To the reader: each result here is what a machine-learned model estimates the named functional would give, not a calculation or measurement. Some random noise has been added.

Modelling the Mo(110)/berlinite-type AlPO4(10-12) interface after the addition of 1.3e15 atoms/cm² of Cl (remark: not checked against measurements) with ML-predicted r2SCAN, one finds that the work of adhesion (energy per area to part the interface into relaxed surfaces, leaving the impurity where the energy is lower) is about 0.4 J/m².
In the ML-predicted r2SCAN description of the Ni_i defect at the boundary between Si(110) and a film of Nb (bcc) (remark: an idealized interface), the segregation energy per atom (most stable interface position minus a position inside the semiconductor) is -2.38 eV.
What does ML-predicted HSE06 give for the total cluster binding energy of the ZnSb2V cluster in silicon (remark: all defects neutral)? 5.30 eV.
Entry for an interstitial W atom at an interface site in the LaGe (relaxed from COD 7222537)/Si(110) stack (remark: an idealized interface): ML-predicted r2SCAN bulk-to-interface transfer energy (dopant energy at the best interface site minus that in the semiconductor) = -3.2 eV.
The predicted work of separation (relaxed, with the impurity staying on whichever surface gives the lower energy) for Ag(001) bonded to rutile-type IrO2(101) with B impurities at 4.1e14 cm⁻² in between (remark: not checked against measurements), using ML-predicted r2SCAN, is 0.7 J/m².
ML-predicted HSE06 binding energy (neutral pair relative to its separate neutral parts, positive if bound) for a defect pair in SiGe, ordered as zinc blende (the real alloy is random) with the P_Si substitutional defect next to an interstitial B atom: about 1.5 eV.
Property: defect binding energy (pair and separate parts all uncharged, positive means bound); system: SiGe containing a single Ga atom replacing Si and the Pt_i defect as nearest neighbours; ML-predicted HSE06 value: 1.0 eV.
In the ML-predicted r2SCAN description of a film of K(110) on TiSi(001) (FeB structure) with 12.0 atoms/nm² of H at the interface (remark: not checked against measurements), the work of separation is 1.0 J/m2.
Applied to the Na_i defect at the junction of Co (hcp) and SiGe(110) (remark: an idealized interface), ML-predicted r2SCAN gives the best-site segregation energy as -1.09 eV.
The ML-predicted HSE06 data give the binding energy for the 1NN complex of the V_Ga defect with Ni on the In sublattice in In0.5Ga0.5As, with In and Ga in alternate (001) planes (the real alloy is mostly random) (remark: all defects neutral) as -0.09 eV.
